Estimated by a model fitted to DFT

Within surrogate r2SCAN+rVV10, tetragonal BaWO$_4$(001) on a cubic KH(100) substrate is found to have a work of separation of 0.4 J/m². Within surrogate r2SCAN+rVV10, hexagonal Zr(10$\bar{1}$0) on a cubic AuZn(110) substrate is found to have a work of separation of 3.2 J/m². Within surrogate r2SCAN+rVV10, trigonal MgCl$_2$(0001) on a cubic CuI(110) substrate is found to have a work of separation of 0.2 J/m². P-3m1 PtSe2(0001) on P42/mnm CoGa3(100) was studied in surrogate r2SCAN+rVV10, where its work of separation equals 1 J/m². Within surrogate r2SCAN+rVV10, Ti(0001) on WSi-ended W5Si3(110) (W5Si3 structure) (remark: this method has passed no lab check, and failed one on pairs that react) is found to have a work of separation of 5 J/m². Within surrogate r2SCAN+rVV10, P4/mmm BaNb4O6(001) on Fm-3m CrN(100) (remark: this method failed a lab check: work of separation) is found to have a work of separation of 2.7 J/m². cubic Ag(111) on a tetragonal Pt$_3$Ge(101) substrate was studied in surrogate r2SCAN+rVV10, where its work of separation equals 2.6 J/m². cubic Rh(100) on a cubic Sc$_2$O$_3$(100) substrate was studied in surrogate r2SCAN+rVV10 (remark: this method failed a lab check: work of separation), where its work of separation equals 1.7 J/m². Within surrogate r2SCAN+rVV10, Pnma LaInO3(110) on I41/amd HfSiO4(101) is found to have a work of separation of 1.7 J/m². Au(001) in contact with TaN-terminated ε-Fe2N-structured Ta$_2$N(11$\bar{2}$1) was studied in surrogate r2SCAN+rVV10 (remark: this method has passed no lab check, and failed one on pairs that react), where its work of separation equals 3.5 J/m². Within surrogate r2SCAN+rVV10, tetragonal ScVO$_4$(110) on a tetragonal TbPO$_4$(110) substrate is found to have a work of separation of 1.5 J/m². Within surrogate r2SCAN+rVV10, Fm-3m Ca(111) on Pm-3m VRh3(111) is found to have a work of separation of 2.7 J/m². P63/mmc AuSn(10-10) on P-3m1 NiTe2(0001) was studied in surrogate r2SCAN+rVV10, where its work of separation equals 0.7 J/m². Within surrogate r2SCAN+rVV10, cubic LiTl(100) on a tetragonal HfSiS(001) substrate is found to have a work of separation of 1.1 J/m². tetragonal ZrS(001) on a cubic ScPt$_3$(100) substrate was studied in surrogate r2SCAN+rVV10, where its work of separation equals 2 J/m². Within surrogate r2SCAN+rVV10, cubic Co(100) on a tetragonal CaHBr(001) substrate (remark: this method failed a lab check: work of separation) is found to have a work of separation of 0.2 J/m². Within surrogate r2SCAN+rVV10, rhombohedral GaF$_3$(01$\bar{1}$2) on a tetragonal LiOH(001) substrate is found to have a work of separation of 0.3 J/m². cubic NbO(100) on a trigonal Li$_2$ZrF$_6$(10$\bar{1}$0) substrate was studied in surrogate r2SCAN+rVV10 (remark: this method failed a lab check: work of separation), where its work of separation equals 0.7 J/m². Ir(111) on B-ended NbB2(0001) (aluminium diboride structure) was studied in surrogate r2SCAN+rVV10 (remark: this method has passed no lab check, and failed one on pairs that react), where its work of separation equals 4.5 J/m². Within surrogate r2SCAN+rVV10, tetragonal Mo$_3$B$_2$(110) on a tetragonal MoSi$_2$(101) substrate is found to have a work of separation of 5.2 J/m². cubic Ti$_2$C(110) on a cubic Sc$_4$C$_3$(110) substrate was studied in surrogate r2SCAN+rVV10 (remark: this method failed a lab check: work of separation), where its work of separation equals 3.2 J/m². Within surrogate r2SCAN+rVV10, rhombohedral Bi$_3$Se$_4$(0001) on a hexagonal WB$_2$(0001) substrate is found to have a work of separation of 3.2 J/m². Within surrogate r2SCAN+rVV10, Pm-3n V3Si(100) on Fm-3m Mg2Ge(110) (remark: this method failed a lab check: work of separation) is found to have a work of separation of 2.2 J/m². orthorhombic AgCu$_2$PS$_4$(010) on a hexagonal LaSeF(0001) substrate was studied in surrogate r2SCAN+rVV10, where its work of separation equals 0.5 J/m².